Rough figures, taken from calculations and perturbed at random

{"formula": "GaP", "sg": "F-43m", "case": "Se migration by the vacancy mechanism, zinc-blende, on P's site, paired with a vacancy of P, charge +2", "xc": "approximate r2SCAN", "remark": "The guest and the vacancy have formal charges of one sign, so they may repel, and be kept together only by the definition; The lowest form's or the saddle's largest moves, in the smaller cell and then in HSE06, add up to over 0.8 Å, so HSE06's value is less sure", "migration barrier (in all three dimensions) [eV]": 2.56}
{"formula": "hexagonal boron nitride", "sg": "P6₃/mmc", "case": "Crᵢ migration, q = +1, unpaired electrons: 5", "xc": "approximate r2SCAN", "migration barrier (within the (0 0 1) plane) [eV]": 0.46}
{"formula": "β-silicon nitride", "sg": "P6₃/m", "case": "Zrᵢ migration, q = +2, unpaired electrons: 2", "xc": "approximate HSE06", "migration barrier (along [0 0 1]) [eV]": 0.89}